| crystal | symmetry | method | elastic constant C12 [GPa] |
|---|---|---|---|
| monoclinic Y6SnS5 | C2/m | ML-DFT-r2SCAN | 44 |
| tetragonal SrTiPd2 | P4/mmm | ML-DFT-r2SCAN | 71 |
| monoclinic Al2CuReIr | Cm | ML-DFT-r2SCAN | 152 |
| tetragonal Mn2Ni5Si | P4/mmm | ML-DFT-r2SCAN | 117 |
| Li13Si5Mo4C2 | Cmcm | ML-DFT-r2SCAN | 32 |
| monoclinic LaMgZr3Cu8Si3 | Cm | ML-DFT-r2SCAN | 80 |
| Ca2Fe2SiAsPd4 | P21/m | ML-DFT-r2SCAN | 75 |
| Y21Al21BPd3Au7 | P2/m | ML-DFT-r2SCAN | 56 |